SrMnSn2O6 (P-1) by ML-r2SCAN+U → pressure derivative of the band gap 1 meV/GPa
BaHfWO6 (P-1), at 300 K by ML-r2SCAN → 50% quantile of the κ_L-weighted phonon frequency distribution 43.3 cm-1